Crystal & Space group & Theory & Predicted E_gap [eV] \\
\hline
Mg₄AuBi & Pmc2₁ & ML-DFT (r2SCAN) & 0.00 \\
TlAg(BF₄)₂ & R3̄ & ML-optB86b-vdW & 3.80 \\
Nb₅Ni₄MoPd₄Rh₃ & Cm & ML-DFT (r2SCAN) & 0.00 \\
Ni3RhAs8 & P2/m & ML-DFT (r2SCAN) & 0.00 \\
Cs₃Ca₂SrCl₉ & P3̄m1 & ML-r2SCAN+rVV10 & 5.98 \\
HgCdAsI & Pmma & ML-vdW-DF3-opt2 & 1.06 \\
SrMn₄Cu₂HgO₁₂ & P2₁2₁2₁ & ML-r2SCAN+U & 0.83 \\
Bi₂MnGeS₆ & C2/m & ML-DFT (r2SCAN) & 0.65 \\